Calculated results with some random noise added

approximate HSE run on hexagonal boron nitride, Fᵢ migration, q = -1 finished: migration barrier within the (0 0 1) plane = 0.06 eV
approximate r²SCAN run on CdTe (cadmium telluride), migration of the P(Te)–v(Te) pair, q = +1 finished: three-dimensional migration energy = 1.73 eV
approximate HSE run on InP (indium phosphide), Mg–Cd complex (Mg(In)–Cd(In)) finished: double acceptor level (-/2-) above E_v = 0.19 eV
approximate HSE run on monoclinic HfO2 in P21/c, Lu on Hf's site next to W on Hf's site finished: binding energy E_b (Lu(Hf)⁻ + W(Hf)²⁺ → (Lu(Hf)–W(Hf))⁺, positive means attraction) = 0.35 eV
approximate HSE run on zircon-type hafnium silicate, P–P complex (P(Si)–P(Si)) finished: binding energy E_b (P(Si)⁺ + P(Si)⁺ → (P(Si)–P(Si))²⁺, positive means attraction) = -0.29 eV
approximate HSE run on alpha-aluminum oxide, Zr–C complex (Zr(Al)–C(O)) (remark: C_O–Zr_Al(+4) may not be converged; the host may rearrange around C_O–Zr_Al(+4)) finished: binding energy E_b (C(O)³⁺ + Zr(Al)⁺ → (C(O)–Zr(Al))⁴⁺, positive means attraction) = -1.24 eV
approximate HSE run on monoclinic ordered Hf₀.₅Zr₀.₅O₂ in Pc, W–Si complex (W(Hf)–Si(Hf)), ordered mixed crystal finished: binding energy E_b (Si(Hf)⁰ + W(Hf)²⁺ → (Si(Hf)–W(Hf))²⁺, positive means attraction) = 0.49 eV
approximate r²SCAN run on bixbyite yttria, migration of the Be(Y)–v(Y) pair, q = -4 (remark: The guest and the vacancy have formal charges of one sign, so they may repel, and be kept together only by the definition) finished: three-dimensional migration energy = 2.22 eV
approximate r²SCAN run on TiO2 in I41/amd, La migration by the vacancy mechanism, anatase, on Ti's site, paired with a vacancy of Ti, charge -5 finished: migration energy (E_m) parallel to [1 0 0] = 2.5 eV
approximate HSE run on MgO (magnesium oxide), Ga–F complex (Ga(Mg)–F(O)) finished: binding energy E_b (F(O)⁺ + Ga(Mg)⁺ → (F(O)–Ga(Mg))²⁺, positive means attraction) = -0.61 eV
approximate HSE run on monoclinic ZrO2 in P21/c, Nb on Zr's site next to a vacancy of O finished: double donor level (2+/+) above E_v = 3.76 eV
approximate r²SCAN run on rutile germania, Snᵢ migration, q = +2 (remark: r2SCAN's barrier changed by -0.31 eV from the smaller supercell to the larger, so it may not be converged in the cell's size; In r2SCAN, at the highest saddle, a mostly filled level lies 0.25 eV above the host's conduction edge, so with that method's gap the defect may not hold this charge there) finished: migration barrier within the (0 0 1) plane = 3.11 eV
approximate HSE run on cubic calcium fluoride, F–Y complex (Fᵢ–Y(Ca)) finished: binding energy E_b (Y(Ca)⁺ + Fᵢ⁰ → (Y(Ca)–Fᵢ)⁺, positive means attraction) = 0.28 eV
approximate HSE run on Sc2O3 in Ia-3, Ge migration by the interstitial mechanism, bixbyite, charge +4 finished: three-dimensional migration energy = 1.9 eV
approximate HSE run on Ge (germanium), Ga-vacancy complex (v(Ge)–Ga(Ge)) finished: binding energy E_b (E_F at the CBM, positive means attraction) = 0.22 eV
approximate r²SCAN run on 3C-silicon carbide, migration of the B(Si)–v(Si) pair, q = 0, unpaired electrons: 1 finished: three-dimensional migration energy = 7.53 eV
approximate HSE run on GaN (gallium nitride), Be–Fe complex (Beᵢ–Fe(Ga)) finished: binding energy E_b (neutral pair from neutral constituents, positive means attraction) = 2.3 eV
approximate HSE run on tetragonal STO, Nᵢ migration, q = -1 finished: three-dimensional migration energy = 1.83 eV
approximate HSE run on monoclinic gallium(III) oxide, Zn–N complex (Zn(Ga)–N(O)) finished: triple donor level (3+/2+) above E_v = 1.34 eV
approximate HSE run on AlN (aluminum nitride), N–Si complex (Nᵢ–Si(Al)) finished: binding energy E_b (neutral pair from neutral constituents, positive means attraction) = 4.18 eV
approximate HSE run on monoclinic InGaZnO₄ (IGZO) in P2/m, O–H complex (Oᵢ–Hᵢ), ordered mixed crystal finished: binding energy E_b (Hᵢ⁺ + Oᵢ⁺ → (Hᵢ–Oᵢ)²⁺, positive means attraction) = -0.09 eV
approximate HSE run on hexagonal La2O3 in P-3m1, F on O's site next to a vacancy of O finished: triple acceptor level (2-/3-) above E_v = 4.94 eV
approximate r²SCAN run on GaAs (gallium arsenide), Tiᵢ migration, q = +1, unpaired electrons: 3 finished: three-dimensional migration energy = 1 eV
approximate r²SCAN run on orthorhombic disilicon dinitride oxide, Geᵢ migration, q = +2 finished: migration energy (E_m) parallel to [0 0 1] = 0.53 eV
approximate HSE run on rutile SnO2 in P42/mnm, In on Sn's site finished: acceptor level (0/-) above E_v = 0.36 eV
approximate r²SCAN run on rhombohedral yttrium oxyfluoride, Hᵢ migration, q = -1 finished: three-dimensional migration energy = 0.94 eV
approximate r²SCAN run on bulk 2H-tungsten disulfide, Beᵢ migration, q = +2 finished: migration barrier within the (0 0 1) plane = 0.94 eV
approximate HSE run on alpha-quartz silica, N–Mg complex (N(O)–Mg(Si)) (remark: Mg_Si–N_O can rearrange into a lower defect) finished: acceptor level (0/-) above E_v = 3.92 eV
approximate HSE run on cubic C (carbon) in Fd3̄m, substitutional S dopant finished: acceptor level (0/-) below E_c = 0.49 eV
approximate HSE run on beta-Si3N4 in P63/m, P on Si's site next to Ti on Si's site (remark: some electrons of P_Si–Ti_Si(-3) may be the host's own; some electrons of P_Si–Ti_Si(-4) may be the host's own; P_Si–Ti_Si(-4) may not be converged) finished: transition level (3-/4-) above E_v = 5.69 eV